1. Co6Fe6Y (space group P31m): ML-r2SCAN meta-GGA plasma frequency 3.82 eV
2. PtPd3Mg4 (space group Pmm2): ML-r2SCAN meta-GGA plasma frequency 5.80 eV
3. La8Pu8ScH8Ir (space group C2/m): ML-r2SCAN meta-GGA plasma frequency 1.11 eV
4. AlZn2PdRh2Hf3 (space group Amm2): ML-r2SCAN meta-GGA plasma frequency 3.46 eV
5. Pt2IrBa6 (space group R-3): ML-r2SCAN meta-GGA plasma frequency 1.99 eV
6. NiInTi2Sc5Ba (space group P-6m2): ML-r2SCAN meta-GGA plasma frequency 1.86 eV
7. IrY5As (space group P4/mmm): ML-r2SCAN meta-GGA plasma frequency 2.41 eV
8. ScAu4Si2 (space group Cmmm): ML-r2SCAN meta-GGA plasma frequency 5.53 eV
9. Mo3RbO9 (space group P6/mmm): ML-r²SCAN+rVV10, from the Fermi surface mean free-carrier plasma frequency ωpl 3.73 eV
10. Zn2Al18TiLa3 (space group Pm): ML-r2SCAN meta-GGA plasma frequency 3.28 eV
11. Y2V2B4RuC6 (space group R3m): ML-r2SCAN meta-GGA plasma frequency 2.07 eV
12. Pt7Fe20GaV4 (space group R3m): ML-r2SCAN meta-GGA plasma frequency 2.80 eV
13. Ba2Co2As2N (space group C2/m): ML-r2SCAN meta-GGA plasma frequency 1.83 eV
14. Sc4RuCu2 (space group R-3m): ML-r2SCAN meta-GGA plasma frequency 3.07 eV
15. CuPt4Ca (space group F-43m): ML-r2SCAN meta-GGA plasma frequency 4.84 eV
16. SnNiCu2O4 (space group Fmm2): ML-r²SCAN+U plasma frequency 0.54 eV
17. MgHo2Ge2 (space group P4/mbm): ML-r2SCAN meta-GGA plasma frequency 2.75 eV
18. Cr5AlSe8 (space group F-43m): ML-r2SCAN meta-GGA plasma frequency 0.85 eV
19. Ho2Pt2Cd3 (space group Cmmm): ML-r2SCAN meta-GGA plasma frequency 4.64 eV
20. AgLa3Ba (space group Pm-3m): ML-r2SCAN meta-GGA plasma frequency 2.79 eV
21. Ga4RhLa (space group Pmma): ML-r2SCAN meta-GGA plasma frequency 2.98 eV
22. Ga2In5Ag4 (space group P-1): ML-r2SCAN meta-GGA plasma frequency 5.96 eV
23. PdRhAlHf (space group Pmmm): ML-r2SCAN meta-GGA plasma frequency 5.27 eV
24. Pd6Au4Sc (space group P-6m2): ML-r2SCAN meta-GGA plasma frequency 4.07 eV